Estimated by a model fitted to DFT

Crystal & Case & Method & Remark & Result \\
\hline
alpha-Al2O3 & Zn_Al substitutional defect next to Ca on the Al sublattice & estimated HSE06 & - & binding energy (positive if they attract) (Fermi level at the valence band's top) 0.08 eV \\
bixbyite Y2O3 & first-neighbour pair formed by interstitial Li and the Y vacancy & surrogate HSE06 & shallow levels aren't counted & ε(+2/+1) referenced to the valence band edge 0.58 eV \\